ML estimates for real and hypothetical materials (not first-principles results).

With ML-r2SCAN+rVV10, we obtain for Ag3RhS8 (space group C2/m) a formation energy of -0.13 eV/atom.